Surrogate-model predictions for real and hypothetical materials.

- Ca2LaW2O8(AsO4) (I41/a): ML-r²SCAN low-frequency dielectric constant 12.8
- CaNb2S4 (Pbcm): ML-r²SCAN (remark: without LO-TO splitting) ω_max(Γ) 430 cm^-1
- KNa2Se4TiTl (#26): ML-r2SCAN+rVV10 CBM effective mass 3.1 m_e
- CrPdPt6 (P4/mmm): ML-r²SCAN G-modulus 80 GPa